ML-HSE06, on the structure from r2SCAN+U predicts that HoO₃Sc (P6₃cm) has a high-frequency dielectric constant ε∞ of 3.76.
ML-r2SCAN+rVV10 on a learned potential's paths gives migration of the Ga interstitial in As₇Ga₈P (F4̄3m) (path: the easiest) a diffusion barrier of 0.82 eV.
ML-r2SCAN+rVV10 gives Nb₂V₉Zr (R3̄m) a compression modulus of 172 GPa.
ML-GW (G₀W₀@r2SCAN) predicts that As₄Ba₂K₆O₁₇Pd (P1̄) has a predicted Eg of 4.98 eV.
ML-RPBE predicts that the Al₃NiSn₂Y₃ (112̄1) surface (P6̄2m) has an E_ads(O) from RPBE of -2.31 eV.
ML-r2SCAN predicts that amorphous Si81K19 oxide (remark: a learned potential made the glass) has a zero-frequency dielectric constant of 4.96.
ML-r2SCAN+rVV10 with HSE06 band edges gives cubic GaAs(110)/cubic SrSe(100) a valence band offset (GaAs relative to SrSe) of 0.61 eV.
ML-r2SCAN gives MnIrP8 (P-1) a formation energy per atom of -0.42 eV per atom.
ML-HSE06 with spin-orbit coupling predicts that As₇In₈N (F4̄3m) has a predicted Eg of 0.00 eV.
ML-r2SCAN+rVV10 with HSE06 band edges predicts that C replacing Se in BKSe₃ (P2₁/c) (remark: further charges may be stable) has an E(0/−) - E_VBM of 1.26 eV.
ML-r2SCAN+rVV10 with HSE06 band edges predicts that PbFCl-type BaHBr(001)/fluorite CaF₂(111) has a valence band offset (BaHBr relative to CaF₂) of 3.82 eV.
ML-r2SCAN+rVV10 with HSE06 band edges gives 1L BiOCl supported on HfN(100) (remark: this method failed a lab check) a ΦBn of -0.78 eV.
ML-r2SCAN+rVV10 predicts that CsO₄Tc (Pbcn) has a CBM effective mass of 7.6 m_0.
ML-r2SCAN predicts that NiSnAuAg (F-43m) has a plasma frequency of 7.04 eV.
ML-r2SCAN predicts that Sr2Pt6Si3 (P-62m) has a formation energy per atom of -0.91 eV per atom.
ML-r2SCAN predicts that RuIn15Sb8P8 (Cmcm) has a compression modulus of 55 GPa.
ML-r2SCAN with HSE06 band edges predicts that ErPt₃ in contact with AlGaN₂(101̄0) (remark: this method failed a lab check; 4f levels left out) has a ΦBn of 2.13 eV.
ML-r2SCAN+rVV10 predicts that monolayer GaTe on NiSi2(110) has an unrelaxed separation energy per unit area of 0.34 J m⁻².
ML-r2SCAN gives Dy₂HgKLiO₅ (P4/nmm) a formation energy per atom of -2.56 eV per atom.
ML-r2SCAN predicts that a neutral S vacancy defect in In₂S₄SrTh (P2/m) (sulfur-rich environment) has an energy of formation of 3.98 eV.
ML-r2SCAN+rVV10 gives the (001) surface of AuTe2I (P21/c) an ionization potential of 5.57 eV.
ML-r2SCAN+rVV10 with HSE06 band edges gives monolayer SnS on TiTe2 (remark: this method failed a lab check) a ΦBn of 1.72 eV.
ML-r2SCAN+rVV10 predicts that the (001) surface of GaRuSn (P4/nmm) has a surface energy γ of 0.63 J m⁻².
ML-r2SCAN gives GeRuTi (Ima2) a compression modulus of 202 GPa.
ML-r2SCAN with HSE06 band edges gives Mg replacing Al in Al₄O₇Ra (C2/m) (remark: further charges may be stable) an E(0/−) - E_VBM of 1.46 eV.
ML-r2SCAN predicts that Mn as a dilute alloying solute in Ti (P6₃/mmc) has a solution energy E_sol (elemental solute reference) of 0.12 eV.
ML-HSE06 gives Ge replacing P in O₇P₂Pb₂ (P1̄) (remark: further charges may be stable) an E(0/−) - E_VBM of 0.91 eV.
ML-r2SCAN+rVV10 with HSE06 band edges predicts that interstitial H in Ag2ZnGeTe3O (Cm) (in the growth that favours it most) (remark: further charges may be stable) has a formation energy ΔEf with the Fermi level at the center of the bandgap of 1.22 eV.
ML-r2SCAN gives C₂GdNaO₆ (C2/c) (remark: without LO-TO splitting) a highest-frequency Γ mode without LO–TO splitting of 1554 1/cm.
ML-r2SCAN gives BiGa₅In₅ (P6̄m2) a plasma frequency of 5.98 eV.
ML-r2SCAN gives N₅Ta₂V (Cmc2₁) a low-frequency dielectric constant of 39.0.
ML-r2SCAN+rVV10 predicts that a-Hf–Pb–O (28.1 at.% Hf, 7.9 at.% Pb and 64 at.% O) (remark: a learned potential made the glass) has a density of 9.15 g cm⁻³.